Approximate values from a learned model for known or invented materials (not first-principles results).

| Compound | Symmetry | System | Theory | Result |
|---|---|---|---|---|
| (102) MgCdSeS surface | No. 26 | from the bulk band edges | ML-HSE06 | ionization potential (IP) 6.7 eV |
| Tl2CuTaS4 | Fddd | at 300 K | ML-r²SCAN+rVV10 | lattice thermal conductivity without isotope scattering 0.5 W/(m K) |